Values estimated by a neural network for known or invented materials (not calculations)

Compound  Symmetry  Method  Estimated energy band gap [eV]
C9H8NaN5O3Se2  P21  ML-DFT-HSE06  2.9
KBa2GaO4  P213  ML-DFT-HSE06  4.9
Bi2Fe2O5  Ima2  ML-DFT-HSE06  1.6
Si3Te2S4  Ibam  ML-DFT-HSE06  2.3
YSb2O4Cl  P4212  ML-DFT-HSE06  3.0
CuAlOTe  P4/nmm  ML-DFT-HSE06  0.0
BaZrSi2  Cmmm  ML-DFT-HSE06  0.0
NaLaAl4S8  Fddd  ML-DFT-HSE06  3.7
CuCrF8  P-1  ML-DFT-HSE06  2.5
CsSr2Ge2S5  P-31m  ML-G0W0 with spin-orbit coupling  3.1
FrCs6RbH4  P42/mcm  ML-DFT-HSE06  0.0
Mg2O(SeO4)  C2/m  ML-DFT-HSE06  4.6